Predictions of a model fitted to DFT for real and hypothetical materials

ML-hybrid DFT (HSE06) predicts that monoclinic AuTe3Zn2 (#9) has an estimated band gap of 0.00 eV.